compound & theory & remark & hole barrier from the first layer into the second [eV] \\
\hline
Al0.3125Ga0.6875As/Al0.4375Ga0.5625As0.75Sb0.25 on ZnTe(110) & ML-HSE06 + spin-orbit coupling & this method failed a lab check & -0.1 \\
Ge$_{0.09375}$Si$_{0.90625}$/Ge$_{0.15625}$Si$_{0.84375}$ heterostructure on a (110) Si substrate & ML-HSE06 + spin-orbit coupling & this method failed a lab check & -0.1 \\
In0.3125Ga0.6875As/In0.5625Al0.4375As on GaAs(001) & ML-HSE06 + spin-orbit coupling & this method failed a lab check & 0.2 \\
AlSb$_{0.3125}$As$_{0.6875}$/InP$_{0.875}$As$_{0.125}$ heterostructure on a (001) InP substrate & ML-HSE06 + spin-orbit coupling & this method failed a lab check & 0.3 \\
Si0.5625Ge0.3125Sn0.125/Si0.78125Ge0.21875 on Ge(001) & ML-HSE06 + spin-orbit coupling & this method failed a lab check & 0.1 \\
GaSb$_{0.6875}$As$_{0.3125}$/Cd$_{0.25}$Zn$_{0.75}$Te heterostructure on a (001) In$_{0.375}$Ga$_{0.625}$As substrate & ML-HSE06 + spin-orbit coupling & this method failed a lab check & 0.4 \\
InAs/Ga$_{0.5625}$In$_{0.4375}$As heterostructure on a (001) InAs substrate & ML-HSE06 + spin-orbit coupling & this method failed a lab check & -0.2 \\
In0.75Al0.25P/Ge on Ge(001) & ML-HSE06 + spin-orbit coupling & this method failed a lab check & -1.0 \\
GaSb$_{0.75}$As$_{0.25}$/InP heterostructure on a (001) GaP substrate & ML-HSE06 + spin-orbit coupling & this method failed a lab check & 1.3 \\
In0.1875Al0.8125Sb/In0.25Ga0.75Sb on GaSb(001) & ML-HSE06 + spin-orbit coupling & this method failed a lab check & -0.4 \\
In$_{0.75}$Ga$_{0.25}$As$_{0.75}$Sb$_{0.25}$/Al$_{0.3125}$In$_{0.6875}$As heterostructure on a (001) InP substrate & ML-HSE06 + spin-orbit coupling & this method failed a lab check & 0.5 \\
In0.4375Ga0.5625As0.4375Sb0.5625/InP on InAs(001) & ML-HSE06 + spin-orbit coupling & this method failed a lab check & 0.7 \\
Si0.125Ge0.875/Si0.5625Ge0.4375 on Si0.5Ge0.5(001) & ML-HSE06 + spin-orbit coupling & this method failed a lab check & 0.4 \\
In$_{0.75}$Al$_{0.1875}$Ga$_{0.0625}$P/Al$_{0.9375}$Ga$_{0.0625}$As$_{0.8125}$Sb$_{0.1875}$ heterostructure on a (110) ZnSe$_{0.5}$Te$_{0.5}$ substrate & ML-HSE06 + spin-orbit coupling & this method failed a lab check & -0.3 \\
Ga$_{0.875}$In$_{0.125}$As/Ga$_{0.625}$In$_{0.375}$P heterostructure on a (110) AlAs$_{0.875}$Sb$_{0.125}$ substrate & ML-HSE06 + spin-orbit coupling & this method failed a lab check & 0.4 \\
Hg$_{0.125}$Zn$_{0.875}$S$_{0.1875}$Se$_{0.8125}$/AlSb$_{0.3125}$P$_{0.6875}$ heterostructure on a (110) GaP$_{0.875}$Sb$_{0.125}$ substrate & ML-HSE06 + spin-orbit coupling & this method failed a lab check & -0.8 \\
In0.8125Al0.1875As/Zn0.25Cd0.1875Mg0.5625Se on GaSb(001) & ML-HSE06 + spin-orbit coupling & this method failed a lab check & 1.1 \\
Al$_{0.875}$Ga$_{0.125}$As$_{0.9375}$P$_{0.0625}$/Si$_{0.875}$Ge$_{0.03125}$Sn$_{0.09375}$ heterostructure on a (110) Ge substrate & ML-HSE06 + spin-orbit coupling & this method failed a lab check & -0.6 \\
InAs/In$_{0.75}$Al$_{0.25}$As$_{0.875}$Sb$_{0.125}$ heterostructure on a (001) GaAs substrate & ML-HSE06 + spin-orbit coupling & this method failed a lab check & 0.0 \\
Al0.125Ga0.875As/Zn0.25Mg0.75Se on Zn0.875Cd0.125Se(001) & ML-HSE06 + spin-orbit coupling & this method failed a lab check & 1.5 \\
Hg0.25Zn0.25Mg0.5S/In0.125Al0.0625Ga0.8125As on GaAs(001) & ML-HSE06 + spin-orbit coupling & this method failed a lab check & -1.6 \\
Cd$_{0.5625}$Zn$_{0.4375}$Se/Al$_{0.3125}$Ga$_{0.6875}$As$_{0.125}$Sb$_{0.875}$ heterostructure on a (001) GaP$_{0.75}$Sb$_{0.25}$ substrate & ML-HSE06 + spin-orbit coupling & this method failed a lab check & -1.6 \\
Ga$_{0.3125}$In$_{0.6875}$As/CdSe heterostructure on a (110) GaSb substrate & ML-HSE06 + spin-orbit coupling & this method failed a lab check & 0.9 \\
AlSb$_{0.6875}$As$_{0.3125}$/GaSb$_{0.6875}$As$_{0.3125}$ heterostructure on a (001) GaSb substrate & ML-HSE06 + spin-orbit coupling & this method failed a lab check & -0.5 \\
InAs0.5P0.5/In0.25Al0.75As0.25Sb0.75 on In0.625Ga0.375As(001) & ML-HSE06 + spin-orbit coupling & this method failed a lab check & -0.6 \\
Cd$_{0.0625}$Zn$_{0.9375}$S/AlP$_{0.4375}$As$_{0.5625}$ heterostructure on a (001) MgS substrate & ML-HSE06 + spin-orbit coupling & this method failed a lab check & -0.8 \\
Ga$_{0.375}$In$_{0.625}$As/Al$_{0.125}$Ga$_{0.875}$As$_{0.1875}$Sb$_{0.8125}$ heterostructure on a (001) In$_{0.5}$Al$_{0.5}$As substrate & ML-HSE06 + spin-orbit coupling & this method failed a lab check & -0.6 \\
InAs0.9375Sb0.0625/In0.4375Al0.5625Sb on InAs0.5625Sb0.4375(110) & ML-HSE06 + spin-orbit coupling & this method failed a lab check & -0.2 \\
Hg$_{0.1875}$Cd$_{0.8125}$S$_{0.875}$Se$_{0.125}$/Hg$_{0.0625}$Cd$_{0.9375}$S$_{0.8125}$Te$_{0.1875}$ heterostructure on a (001) ZnSe$_{0.5625}$Te$_{0.4375}$ substrate & ML-HSE06 + spin-orbit coupling & this method failed a lab check & -0.4 \\
Zn$_{0.6875}$Mg$_{0.3125}$O/Ga$_{0.8125}$In$_{0.1875}$N heterostructure on a (10$\bar{1}$0) GaN substrate & ML-HSE06 + spin-orbit coupling & this method failed a lab check & -0.4 \\
In$_{0.375}$Ga$_{0.625}$As$_{0.5625}$Sb$_{0.4375}$/InAs heterostructure on a (001) AlSb substrate & ML-HSE06 + spin-orbit coupling & this method failed a lab check & 0.4 \\
GaAs0.5Sb0.5/AlAs0.625Sb0.375 on GaAs0.5Sb0.5(110) & ML-HSE06 + spin-orbit coupling & this method failed a lab check & 0.5 \\